Estimated by a model fitted to DFT

formula, symmetry, system, functional, remark, result
β-Ga2O3, -, Si at a site normally held by Ga immediately neighbouring one Te atom in place of a host O atom, surrogate HSE06, -, association energy for Si_Ga(+1) + Te_O(+2) → Si_Ga–Te_O(+3) -0.94 eV
hexagonal GaN, -, complex of interstitial vanadium and an In-for-Ga substitution, ML-predicted HSE06, -, "pairing energy ((In_Ga–vanadium_i)^0 formed from In_Ga^0 + vanadium_i^0, positive = bound) 0.18 eV"
CaF2, -, "interstitially diffusing Sn [+4], fluorite-type", ML-r2SCAN, -, migration barrier 2.67 eV
α-quartz SiO2, P3221, K_Si-V_O pair, surrogate HSE06, -, binding energy for K_Si(-1) + v_O(+2) → K_Si–v_O(+1) 6.42 eV
silicon, -, extra N atom between lattice sites with F at an interstitial site as its nearest neighbour, ML-HSE06, -, energy gain upon F_i(+1) + N_i(-1) → F_i–N_i(0) 2.15 eV
MgO, Fm-3m, Sn_Mg-Ti_Mg pair, estimated HSE06, shallow levels aren't counted, position of the +1/0 level above the VBM 4.97 eV
4H-SiC, P63mc, F occupying one Si site and one P atom in place of a host C atom side by side, ML-estimated HSE06, shallow levels aren't counted, "-1/-2 level, VBM-referenced 2.7 eV"
rutile GeO2, -, diffusing Sr interstitials in charge state +2, surrogate r2SCAN, -, hopping barrier for long-range diffusion 1.01 eV